Surrogate-model predictions for real and hypothetical materials (not simulated directly):

## ErLi₂Si₂ [P4/nmm], (110) face
ML-RPBE results
*OH adsorption energy ΔE from RPBE: -1.66 eV

## W₂HfC [P4/nmm], (001) face
ML-DFT-r2SCAN results
r2SCAN-calculated hydrogen adsorption energy ΔE_H: 0.11 eV

## Fe₂LaGdO₆ [Pmc2₁], (010) face
ML-RPBE results
N adsorption energy (RPBE): 1.84 eV

## WIr₂O₇ [Pmmm], (001) face
an ML model of the study of adsorption in HSE06 (starting from r2SCAN's structures) results
ΔE_S* (HSE06): 0.15 eV

## Hf₂NbB₆ [P6/mmm], (0001) face
an ML model of the study of adsorption in HSE06+D4 (starting from r2SCAN's structures) results
ΔE_ads of H (HSE06-D4): -1.50 eV

## Ti5N4 [I4/m], (310) surface
ML-DFT-r2SCAN results
r2SCAN-calculated nitrogen adsorption energy ΔE_N: -3.16 eV

## Bi₃PbRh₄ [Pmmm], (031) face
ML-DFT-r2SCAN results
r2SCAN-calculated chlorine adsorption energy ΔE_Cl: -0.92 eV

## Al₅Mn₃Zr₂ [Cmc2₁], (010) face
ML-RPBE results
H adsorption energy (RPBE): -0.46 eV